A fitted model's guesses (not calculations):

Calculations on a film of K2Te (110) on CsGeI3 (11-20) with ML-r²SCAN+rVV10 (remark: this method failed a lab check) yield an ideal work of separation of 0.3 J/m^2.
Calculations on a Ga5GeP4(1 1 0) slab in I-4, No. 82 with ML-DFT (PBEsol) yield a surface energy of 0.8 J/m^2.
Calculations on an amorphous SiO2/HfO2 stack with an oxide layer whose cations are 75% cerium and 25% rubidium with ML-DFT (r2SCAN) (remark: a learned potential made the glass; this method failed a lab check; the HfO2 is largely crystalline) yield a gate threshold voltage shift of -0.74 V.
With ML-r²SCAN+rVV10 with HSE06 band edges, we obtain for a HfPdSn (100)/Sb2S3 (101) junction a barrier height for holes going from the film to the substrate of 0.8 eV.